| Crystal | Functional | Remark | Result |
|---|---|---|---|
| Si$_{1-x}$Ge$_x$ (x = 0.84375)/MgS$_{0.875}$Se$_{0.0625}$Te$_{0.0625}$ interface grown on Ge(001) | ML-HSE06 + spin-orbit coupling | this method failed a lab check | ΔE$_v$ (Si$_{0.15625}$Ge$_{0.84375}$ relative to MgS$_{0.875}$Se$_{0.0625}$Te$_{0.0625}$) 2.2 eV |
| In0.5Ga0.5As0.9375Sb0.0625/Cd0.6875Mg0.3125S0.875Se0.125 on InP(001) | ML-HSE06 + spin-orbit coupling | this method failed a lab check | ΔE$_v$ (In$_{0.5}$Ga$_{0.5}$As$_{0.9375}$Sb$_{0.0625}$ relative to Cd$_{0.6875}$Mg$_{0.3125}$S$_{0.875}$Se$_{0.125}$) 1.6 eV |
| Si$_{1-x}$Ge$_x$ (x = 0.9375)/silicon interface grown on Si$_{0.25}$Ge$_{0.75}$(110) | ML-HSE06 + spin-orbit coupling | this method failed a lab check | ΔE$_v$ (Si$_{0.0625}$Ge$_{0.9375}$ relative to Si) 0.6 eV |
| ZnS$_{1-x}$Te$_x$ (x = 0.875)/indium phosphide interface grown on GaAs(001) | ML-HSE06 + spin-orbit coupling | this method failed a lab check | ΔE$_v$ (ZnS$_{0.125}$Te$_{0.875}$ relative to InP) 0.5 eV |
| aluminum arsenide/Al$_{0.1875}$Ga$_{0.8125}$As$_{0.125}$Sb$_{0.875}$ interface grown on GaSb(001) | ML-HSE06 + spin-orbit coupling | this method failed a lab check | ΔE$_v$ (AlAs relative to Al$_{0.1875}$Ga$_{0.8125}$As$_{0.125}$Sb$_{0.875}$) -0.7 eV |
| Zn$_x$Cd$_{1-x}$Se (x = 0.1875)/Zn$_x$Mg$_{1-x}$Se (x = 0.125) interface grown on InSb(110) | ML-HSE06 + spin-orbit coupling | this method failed a lab check | ΔE$_v$ (Zn$_{0.1875}$Cd$_{0.8125}$Se relative to Zn$_{0.125}$Mg$_{0.875}$Se) 0.6 eV |
| Hg$_x$Mg$_{1-x}$S (x = 0.125)/In$_x$Ga$_{1-x}$P (x = 0.875) interface grown on GaAs$_{0.5625}$P$_{0.4375}$(001) | ML-HSE06 + spin-orbit coupling | this method failed a lab check | ΔE$_v$ (Hg$_{0.125}$Mg$_{0.875}$S relative to In$_{0.875}$Ga$_{0.125}$P) -1.7 eV |
| In$_{0.375}$Ga$_{0.625}$As$_{0.75}$P$_{0.25}$/Al$_{0.3125}$In$_{0.6875}$As$_{0.125}$Sb$_{0.875}$ interface grown on GaAs(001) | ML-HSE06 + spin-orbit coupling | this method failed a lab check | ΔE$_v$ (In$_{0.375}$Ga$_{0.625}$As$_{0.75}$P$_{0.25}$ relative to Al$_{0.3125}$In$_{0.6875}$As$_{0.125}$Sb$_{0.875}$) -1.1 eV |